Machine-learning estimates, not calculations

Crystal	Space group	Case	Functional	Migration enthalpy [eV]
LiTaO3	R3c	Ar on interstitial sites in the 0 charge state, rhombohedral	surrogate r2SCAN	0.91